Values estimated by a neural network for materials that may not exist (not simulated directly).

| Compound | Symmetry | Theory | Result |
|---|---|---|---|
| Sc3Fe7B2 | P63/mmc, No. 194 | ML-r2SCAN | plasma frequency 2.34 eV |
| La4Ti3C2O3F8 | Cm, No. 8 | ML-r2SCAN | plasma frequency 1.46 eV |
| Ho9Ti6Al7C13 | Cmcm, No. 63 | ML-r2SCAN | plasma energy in r2SCAN 1.98 eV |
| Fe2SiP | Pmc21, No. 26 | ML-r2SCAN | plasma frequency 1.70 eV |
| CoCuAl3 | P4/nmm, No. 129 | ML-r2SCAN | plasma frequency 5.03 eV |
| LiPd4O5 | Pmmm, No. 47 | ML-r2SCAN | plasma frequency 2.14 eV |
| Hf2GeSi3 | P-4m2, No. 115 | ML-r2SCAN | plasma frequency 4.48 eV |
| LaSc2Zn2 | C2 | ML-r2SCAN | plasma frequency 2.09 eV |